Surrogate-model predictions

TiSi2(010) [Cmcm] covered by Co2MnAl(100) [Fm-3m]; estimated r²SCAN+rVV10; work of separation (WoS): 4.13 J m-2
P43212 SiO2(001) on P4/mbm RbAlF4(001); estimated r²SCAN+rVV10; work of separation (WoS): 0.41 J m-2
R-3c Ga2O3(01-12) on Fm-3m HgF2(110); estimated r²SCAN+rVV10; work of separation (WoS): 1.4 J m-2
Ca(100) [Fm-3m] covered by FeB(001) [Pnma]; estimated r²SCAN+rVV10; work of separation (WoS): 2.17 J m-2
Os(0001)/Ga-terminated Ti2GaC(0001) (211 MAX structure) stack; estimated r²SCAN+rVV10 (remark: this method has passed no lab check, and failed one on pairs that react); interfacial cleavage energy: 4.18 J m-2
Fm-3m LaSe(100) on C2/m BaBiO3(111); estimated r²SCAN+rVV10 (remark: this method failed a lab check: work of separation); work of separation (WoS): 3.25 J m-2
HgF2(111) [Fm-3m] covered by RuO2(101) [P4_2/mnm]; estimated r²SCAN+rVV10 (remark: this method failed a lab check: work of separation); work of separation (WoS): 1.51 J m-2
Cr(110) on YTaO4(−111) (M′-fergusonite structure); estimated r²SCAN+rVV10 (remark: this method failed a lab check: a work of adhesion's change between two substrates); interfacial cleavage energy: 1.69 J m-2
Pb(111)/AlF3(10−10) (rhombohedral trifluoride structure) stack; estimated r²SCAN+rVV10 (remark: this method failed a lab check: a work of adhesion's change between two substrates); interfacial cleavage energy: 0.22 J m-2
Sb2Te3(0001) [R-3m] covered by WB(001) [I4_1/amd]; estimated r²SCAN+rVV10 (remark: this method failed a lab check: work of separation); work of separation (WoS): 0.92 J m-2
FeNi3(100) [Pm-3m] covered by Co(100) [Fm-3m]; estimated r²SCAN+rVV10; work of separation (WoS): 6.43 J m-2
Cs2PtCl6(111) [Fm-3m] covered by Cr(100) [Im-3m]; estimated r²SCAN+rVV10 (remark: this method failed a lab check: work of separation); work of separation (WoS): 1.13 J m-2